Calculated results with some random noise added

1. diamond cubic Si, Ga–Si defect pair (Ga<sub>Si</sub>–Si<sub>i</sub>): approximate HSE06 hybrid DFT (remark: Ga_Si–Si_i(+1) has rearranged away from the named sites) pair binding energy for neutral pair from neutral constituents (energy released on pairing) 2 eV
2. α-quartz SiO2 (space group P3221), C on Si's site next to Ge on Si's site: approximate HSE06 hybrid DFT (remark: the host may rearrange around C_Si–Ge_Si(-2)) pair binding energy for C<sub>Si</sub><sup>0</sup> + Ge<sub>Si</sub><sup>-1</sup> + e⁻ -> (C<sub>Si</sub>-Ge<sub>Si</sub>)<sup>-2</sup> (energy released on pairing) 2.47 eV
3. wurtzite AlN (space group #186), B–Li defect pair (B<sub>Al</sub>–Li<sub>Al</sub>): approximate HSE06 hybrid DFT (remark: the host may rearrange around B_Al–Li_Al(+1)) pair binding energy for B<sub>Al</sub><sup>+1</sup> + Li<sub>Al</sub><sup>0</sup> -> (B<sub>Al</sub>-Li<sub>Al</sub>)<sup>+1</sup> (energy released on pairing) 0.95 eV
4. monoclinic HfO<sub>2</sub> (space group #14), Si–Y defect pair (Si<sub>Hf</sub>–Y<sub>Hf</sub>): approximate HSE06 hybrid DFT (remark: some electrons of Si_Hf–Y_Hf(-2) may be the host's own) pair binding energy for Si<sub>Hf</sub><sup>-1</sup> + Y<sub>Hf</sub><sup>-1</sup> -> (Si<sub>Hf</sub>-Y<sub>Hf</sub>)<sup>-2</sup> (energy released on pairing) 0.08 eV
5. monoclinic ordered Hf<sub>0.5</sub>Zr<sub>0.5</sub>O<sub>2</sub> (space group #7), Al–N defect pair (Al<sub>Zr</sub>–N<sub>O</sub>), ordered alloy: approximate HSE06 hybrid DFT ε(+1/-1) − E<sub>v</sub> 2.09 eV
6. 2H-MoS<sub>2</sub> (space group #194), O–Ti defect pair (O<sub>S</sub>–Ti<sub>Mo</sub>): approximate HSE06 hybrid DFT pair binding energy for O<sub>S</sub><sup>0</sup> + Ti<sub>Mo</sub><sup>-1</sup> -> (O<sub>S</sub>-Ti<sub>Mo</sub>)<sup>-1</sup> (energy released on pairing) 0.53 eV
7. 4H-SiC (space group #186), vacancy-mediated O diffusion on the C sublattice, neutral: approximate HSE06 hybrid DFT migration barrier in the (0 0 1) plane 3.66 eV
8. baddeleyite (ZrO<sub>2</sub>), N–Sr defect pair (N<sub>O</sub>–Sr<sub>Zr</sub>): approximate HSE06 hybrid DFT (remark: N_O–Sr_Zr(0) has rearranged away from the named sites; the host may rearrange around N_O–Sr_Zr(0)) ε(0/-1) − E<sub>v</sub> 2.18 eV
9. β-Si<sub>3</sub>N<sub>4</sub>, Hf–O defect pair (Hf<sub>Si</sub>–O<sub>N</sub>): approximate HSE06 hybrid DFT pair binding energy for Hf<sub>Si</sub><sup>0</sup> + O<sub>N</sub><sup>+1</sup> -> (Hf<sub>Si</sub>-O<sub>N</sub>)<sup>+1</sup> (energy released on pairing) 0.91 eV
10. h-BN, O-for-N substitution (O<sub>N</sub>): approximate HSE06 hybrid DFT ε(+1/0) − E<sub>v</sub> 4.99 eV
11. wurtzite GaN (space group P63mc), Be on Ga's site next to Li on Ga's site: approximate HSE06 hybrid DFT (remark: the host may rearrange around Be_Ga–Li_Ga(0)) pair binding energy for neutral pair from neutral constituents (energy released on pairing) 1.39 eV
12. β-Ga<sub>2</sub>O<sub>3</sub> (space group #12), interstitial Ta diffusion, +5 charge state: approximate r2SCAN meta-GGA (remark: In r2SCAN a form with the displaced host atom further from the guest, or the host further rearranged, lies up to 0.3 eV below the lowest compact form; The r2SCAN search in 240 sites also met a path whose top is at only about 1.6 eV) ΔE<sub>m</sub> ([0 1 0] direction) 1.93 eV